Predictions of a model fitted to DFT for materials that may not exist (not simulated directly):

- Ga$_3$OsSr (Pm-3m, #221): ML-r2SCAN estimated band gap 0.00 eV
- tetragonal IrO$_2$(100)/rhombohedral Ca$_2$PI(10-11): ML-r2SCAN+rVV10 (remark: this method failed a lab check) work of separation 1.67 J/m²
- largely disordered RuSc/ZrO$_2$, with 7 interfacial O atoms per nm²: ML-r2SCAN (remark: a learned potential made the glass; this method failed a lab check) effective work function 3.60 eV
- amorphous SiO2/HfO2 with an oxide layer of 50% Ba and 50% La: ML-r2SCAN (remark: a learned potential made the glass; this method failed a lab check; the HfO2 is largely crystalline) threshold shift -1.063 V